These calculated values have been blurred a little, so none is exact.

Using approximate r2SCAN with HSE06 band edges, we find that the Schottky barrier Φp for the Hf5Ge3–InAs (100) interface (remark: this method failed its lab check) is 0.8 eV.
Within approximate r2SCAN with HSE06 band edges, the Schottky barrier Φp for the RhTe–AlN (0001) interface (remark: this method failed its lab check) comes to 3.0 eV.
The approximate r2SCAN+rVV10 with HSE06 band edges number for the Schottky barrier Φp of Sr3SiO5 (100) covered by HfTe2 (0001) (remark: this method failed a lab check: a barrier's change between two metals on one substrate) is 0.63 eV.
The table lists the approximate r2SCAN with HSE06 band edges Schottky barrier Φp for Ti2AlN on In2AsP(001) (remark: this method failed a lab check: a barrier's change between two contacts on one III–V crystal; this method failed a lab check: a barrier's change between two nitrides or other such compounds on Si or Ge) as about 0.19 eV.
Within approximate r2SCAN with HSE06 band edges, the Schottky barrier Φp for largely disordered NbNi on amorphous Al2O3 with 2 O/nm² between them (remark: a learned potential made the glass; doubtful) comes to about 4.51 eV.
